# Surrogate-model predictions for materials that may not exist (not simulated directly)

[ML-r2SCAN+U] orthorhombic neodymium ferrite, absolute temperature 300 K: lattice thermal conductivity κl in the c direction = 6.2 W m-1 K-1
[ML-DFT-r2SCAN] LaPSe [Pnma], at 300 K: lattice thermal conductivity κl in the c direction = 3.19 W m-1 K-1
[ML-DFT-r2SCAN] HgSnN₂ [I-42d], absolute temperature 300 K: lattice thermal conductivity κl in the c direction = 2.62 W m-1 K-1
[ML-DFT-r2SCAN] SrLaBi₂B₆Mo₃O₁₉ [P1], absolute temperature 300 K: lattice thermal conductivity κl in the c direction = 1.71 W m-1 K-1
[ML-DFT-r2SCAN] KCuS [P63/mmc], at 300 K: lattice thermal conductivity κl in the c direction = 2.21 W m-1 K-1
[ML-r2SCAN+rVV10] Fr₂InAsTe₄ [I-4], absolute temperature 300 K: lattice thermal conductivity κl in the c direction = 0.322 W m-1 K-1
[ML-DFT-r2SCAN] Ba2VN3 [C2/c], at 300 K: lattice thermal conductivity κl in the c direction = 2.01 W m-1 K-1
[ML-r2SCAN+U] Hf₂ZnTcO₇ [R-3], absolute temperature 300 K: lattice thermal conductivity κl in the c direction = 4.1 W m-1 K-1
[ML-DFT-r2SCAN] BaCaP₂S₇ [Pnma], absolute temperature 300 K: lattice thermal conductivity κl in the c direction = 0.71 W m-1 K-1
[ML-DFT-r2SCAN] CuGePO [R3m], absolute temperature 300 K: lattice thermal conductivity κl in the c direction = 13.9 W m-1 K-1
[ML-DFT-r2SCAN] BaZrN₂ [P4/nmm], absolute temperature 300 K: lattice thermal conductivity κl in the c direction = 3.35 W m-1 K-1
[ML-DFT-r2SCAN] niobia (Nb₂O₅) [I-4m2], absolute temperature 300 K: lattice thermal conductivity κl in the c direction = 4.1 W m-1 K-1